ML estimates for real and hypothetical materials (not simulated directly).

We ran ML-r2SCAN on the (100) surface of Pr2In12S2O27 in P21/c (remark: 4f levels left out) and found that its valence band maximum below the vacuum level is 6.38 eV.
We ran ML-r2SCAN on the (103) surface of CaMgBe4As4 in I4/mmm and found that its valence band maximum below the vacuum level is 4.18 eV.
When the (11-21) surface of TlPt2IrS6 in P-31m is calculated with ML-r²SCAN+rVV10, the valence band maximum below the vacuum level is 5.35 eV.
We ran ML-r2SCAN on the (100) surface of rock salt KI and found that its valence band maximum below the vacuum level is 5.99 eV.
When the (001) surface of C3H11N6O3PS2 in P-1 is calculated with ML-r2SCAN, the valence band maximum below the vacuum level is 5.95 eV.
We ran ML-r²SCAN+rVV10 on the (105) surface of K5AuO2Te in P4/mmm and found that its valence band maximum below the vacuum level is 2.27 eV.
When the (010) surface of YBO3 in C2/c is calculated with ML-r2SCAN, the valence band maximum below the vacuum level is 6.41 eV.
We ran ML-r2SCAN on the (10-13) surface of ErAlO3 in P63/mmc (remark: 4f levels left out) and found that its valence band maximum below the vacuum level is 6.00 eV.
When the (001) surface of PrClF2 in P21/m is calculated with ML-r2SCAN (remark: 4f levels left out), the valence band maximum below the vacuum level is 8.50 eV.
When the (120) surface of Cd4ZnS5 in I-4 is calculated with ML-r2SCAN, the valence band maximum below the vacuum level is 6.24 eV.
We ran ML-r²SCAN+rVV10 on the (101) surface of BaHfSeS2 in P4/mmm and found that its valence band maximum below the vacuum level is 5.49 eV.
When the (110) surface of Na6O(AsO4)Cl in F-43m is calculated with ML-r2SCAN, the valence band maximum below the vacuum level is 4.14 eV.
We ran ML-r2SCAN on the (213) surface of MgAlO(PO4) in Pnnm and found that its valence band maximum below the vacuum level is 7.20 eV.
We ran ML-r2SCAN on the (11-20) surface of BaZn6Se(AsSe4)4 in R-3m and found that its valence band maximum below the vacuum level is 5.39 eV.
When the (0001) surface of Sc2YNb3O12 in P63/m is calculated with ML-r2SCAN, the valence band maximum below the vacuum level is 7.07 eV.
We ran ML-r2SCAN on the (010) surface of NaMgAlO3 in Imm2 and found that its valence band maximum below the vacuum level is 4.52 eV.
When the (010) surface of Al2Te3 in Imm2 is calculated with ML-r2SCAN, the valence band maximum below the vacuum level is 5.48 eV.
We ran ML-r²SCAN+rVV10 on the (010) surface of VO(BiO3) in Amm2 and found that its valence band maximum below the vacuum level is 7.44 eV.
We ran ML-r²SCAN+rVV10 on the (02-21) surface of Ba3Sc4O9 in R32 and found that its valence band maximum below the vacuum level is 4.41 eV.
We ran ML-r2SCAN on the (0001) surface of Na2RhF6 in P-31m and found that its valence band maximum below the vacuum level is 7.61 eV.
We ran ML-r2SCAN on the (110) surface of Bi3BTe6 in Cmc21 and found that its valence band maximum below the vacuum level is 4.98 eV.
When the (102) surface of BaLa2ZnO5 in I4/mcm is calculated with ML-r²SCAN+rVV10, the valence band maximum below the vacuum level is 4.29 eV.
We ran ML-r²SCAN+rVV10 on the (001) surface of C2H10BGa in P212121 and found that its valence band maximum below the vacuum level is 6.91 eV.
We ran ML-r2SCAN on the (111) surface of KSc(SO4)2 in C2/m and found that its valence band maximum below the vacuum level is 7.47 eV.
We ran ML-r2SCAN on the (010) surface of BaFe2Te4 in Cccm and found that its valence band maximum below the vacuum level is 3.87 eV.
When the (001) surface of CaAg2SnS4 in P-42m is calculated with ML-r2SCAN, the valence band maximum below the vacuum level is 5.75 eV.
When the (010) surface of Mg31RuC48 in Cm is calculated with ML-r2SCAN, the valence band maximum below the vacuum level is 3.65 eV.
When the (100) surface of MgZnAsSb in P212121 is calculated with ML-r2SCAN, the valence band maximum below the vacuum level is 4.69 eV.
We ran ML-r2SCAN on the (12-1) surface of SbY3S6 in P21/m and found that its valence band maximum below the vacuum level is 5.80 eV.
We ran ML-r²SCAN+rVV10 on the (11-2) surface of CaIn6Te10 in C2 and found that its valence band maximum below the vacuum level is 5.51 eV.
When the (11-20) surface of K4SnCl6 in R-3c is calculated with ML-r²SCAN+U, the valence band maximum below the vacuum level is 5.38 eV.
When the (01-11) surface of CsKO4 in P-3 is calculated with ML-r²SCAN+rVV10, the valence band maximum below the vacuum level is 3.57 eV.